Surrogate-model predictions

Task: estimate the ML-estimated HSE06 result for C on N's site next to Hf on Ga's site in wurtzite GaN (remark: shallow levels aren't counted).
Answer: energy of the +1/0 transition above the valence band top 0.32 eV

Q: What does surrogate HSE06 give for the In_Hf-P_Hf complex in baddeleyite-type HfO2?
A: The binding energy, neutral complex from neutral partners is 4.17 eV.

Task: estimate the ML-HSE06 result for the nearest-neighbour configuration of F at a site normally held by O and an interstitial K atom in alpha-quartz SiO2 (remark: shallow levels aren't counted).
Answer: transition level above valence band (+2/0) 3.86 eV

Task: estimate the estimated r2SCAN result for indium migration by the vacancy mechanism in ZrO2 [P42/nmc] (tetragonal, on Zr's site, paired with a vacancy of Zr, charge -5).
Answer: migration enthalpy 2.7 eV